Neural-network predictions for known or invented materials.

formula & symmetry & case & method & remark & transition level above valence band (0/-1) [eV] \\
\hline
silica (SiO$_2$) & I4/m & Si$_\text{i}$ defect & ML-HSE06 hybrid DFT & further charges may be stable & 5.99 \\
BeSiNP & Cc & Be$_\text{Si}$ defect & ML-r²SCAN with HSE06 band edges & further charges may be stable & 0.31 \\
FrCa(N$_3$)$_3$·H$_2$O & P$\bar{1}$ & V$_\text{H}$ defect & ML-r²SCAN with HSE06 band edges & further charges may be stable & 1.98 \\
bismuth sulfide (Bi$_2$S$_3$) & C2/m & Ag$_\text{Bi}$ defect & ML-r²SCAN+rVV10 with HSE06 band edges & further charges may be stable & 0.42 \\